formula & method & remark & modulus of elasticity in tension [GPa] \\
\hline
a-Ta52Ti23B25 & ML-DFT (r2SCAN) & a learned potential made the glass; the modulus is about 15% above a fully relaxed glass's & 176 \\
melt-quenched amorphous 88.3SiO2–7.8B2O3–3.9La2O3 (mol%) & ML-r²SCAN+rVV10 & a learned potential made the glass & 56 \\
melt-quenched amorphous B0.82La0.1Hf0.08O1.159N0.254 & ML-r²SCAN+rVV10 & a learned potential made the glass & 66 \\
a-Fe57Si15B13Ta15 & ML-DFT (r2SCAN) & a learned potential made the glass; the modulus is about 15% above a fully relaxed glass's & 172 \\
melt-quenched amorphous 50ZnO–20.1Al2O3–18.8In2O3–11.1SnO2 (mol%) & ML-r²SCAN+rVV10 & a learned potential made the glass & 112 \\
melt-quenched amorphous 88TiO2–4.7Nb2O5–7.3PbO (mol%) & ML-r²SCAN+rVV10 & a learned potential made the glass & 109 \\
melt-quenched amorphous Bi64Te31S5 & ML-r²SCAN+rVV10 & a learned potential made the glass & 25.7 \\
melt-quenched amorphous 28.2Al2O3–43.6WO3–28.2HfO2 (mol%) & ML-r²SCAN+rVV10 & a learned potential made the glass & 80 \\
a-Fe64Ca27P9 & ML-DFT (r2SCAN) & a learned potential made the glass; the modulus is about 15% above a fully relaxed glass's & 62 \\
melt-quenched amorphous Si0.81B0.12La0.07O0.302N1.069 & ML-r²SCAN+rVV10 & a learned potential made the glass & 188 \\
amorphous Cu67Ta22Si7Ti4 oxide & ML-r²SCAN+rVV10 & a learned potential made the glass & 81 \\
melt-quenched amorphous Ni40B51Mo9 & ML-DFT (r2SCAN) & a learned potential made the glass; the modulus is about 15% above a fully relaxed glass's & 203 \\
a-Zr46Cu18Ni15Ta21 & ML-DFT (r2SCAN) & a learned potential made the glass; the modulus is about 15% above a fully relaxed glass's & 84 \\
a-Ni40Pd60 & ML-DFT (r2SCAN) & a learned potential made the glass; the modulus is about 15% above a fully relaxed glass's & 92 \\
melt-quenched amorphous 71.8TiO2–23.1Nb2O5–5.1La2O3 (mol%) & ML-r²SCAN+rVV10 & a learned potential made the glass & 98 \\
melt-quenched amorphous 58.4HfO2–33.5ZrO2–8.1Al2O3 (mol%) & ML-r²SCAN+rVV10 & a learned potential made the glass & 147 \\
amorphous Ta54Ti35Nb11 oxide & ML-r²SCAN+rVV10 & a learned potential made the glass & 96 \\
amorphous Al65Si35 oxynitride with 23% N & ML-r²SCAN+rVV10 & a learned potential made the glass & 153 \\
melt-quenched amorphous 80Al2O3–15Ta2O5–5La2O3 (mol%) & ML-r²SCAN+rVV10 & a learned potential made the glass & 141 \\
a-Co59Nb20Sc21 & ML-DFT (r2SCAN) & a learned potential made the glass; the modulus is about 15% above a fully relaxed glass's & 111 \\
a-Cu34Hf43Ta23 & ML-DFT (r2SCAN) & a learned potential made the glass; the modulus is about 15% above a fully relaxed glass's & 99 \\
melt-quenched amorphous 81.7SiO2–12.4Li2O–5.9Na2O (mol%) & ML-r²SCAN+rVV10 & a learned potential made the glass & 61 \\
a-Mo40Ti41P19 & ML-DFT (r2SCAN) & a learned potential made the glass; the modulus is about 15% above a fully relaxed glass's & 159 \\
amorphous Ta72Sr23C5 oxide & ML-r²SCAN+rVV10 & a learned potential made the glass & 77 \\